Values estimated by a neural network

With ML-QSGW, we obtain for Li2CdTiO4 [I-42m] an estimated band-gap energy of 6.68 eV.